Approximate values: calculated results with some random noise added.

The approximate r²SCAN result for the activation energy for diffusion (E$_a$) of the Cu–vacancy pair moving on the Ag sublattice in silver is about 1.61 eV.
The approximate r²SCAN functional places the activation energy for diffusion (E$_a$) for the Zn–vacancy pair moving on the Ru sublattice in ruthenium at 4.72 eV.
For the Cu–vacancy pair moving on the Mo sublattice in molybdenum, the activation energy for diffusion (E$_a$) expected from approximate r²SCAN is 4.41 eV.
Approximate r²SCAN predicts the activation energy for diffusion (E$_a$) for the Sn–vacancy pair moving on the Ag sublattice in silver to be 0.99 eV.
Q: What is the approximate r²SCAN activation energy for diffusion (E$_a$) for the Sn–vacancy pair moving on the Nb sublattice in niobium? A: 2.7 eV.
The approximate r²SCAN data give the activation energy for diffusion (E$_a$) for Mn migration by the vacancy mechanism in Pt (Fm-3m, fcc, on Pt's site, paired with a vacancy of Pt) (remark: In r2SCAN the guest polarises the host, so that the supercell has 16 Bohr magnetons at the lowest form, and 8 at the saddle) as 1.87 eV.
The predicted activation energy for diffusion (E$_a$) for the Ni–vacancy pair moving on the Au sublattice in gold (remark: 2 of the search's elastic bands or relaxations gave no result, which could hide a lower path), using approximate r²SCAN, is about 1.04 eV.
